Estimates, from a fitted model

# ML-estimated Young modulus [GPa]; ML-estimated average atomic volume [Å³]; ML-estimated formation enthalpy [eV atom⁻¹]; ML-estimated room-temperature thermal conductivity [W/(m K)]; ML-estimated highest Raman-active frequency [THz]
Cr0.95Fe0.05, 282 11.97 0.08 19.6 10
Ni2Os, 349 11.94 0.05 54 7.9
OPt2, 117 13.84 -0.12 32.4 15
Hf0.07Nb0.93C0.94 (Fm-3m), 470 11.27 -0.74 39.2 19
Ta0.97V0.03C, 513 10.97 -0.73 42.9 19
CaLa2Bi2Te3S4, 60 28.6 -1.36 0.68 8.1
TiC0.833N0.147, 474 10.46 -1.10 38.8 20
Bi2OSe2, 66 23.9 -0.65 1.06 12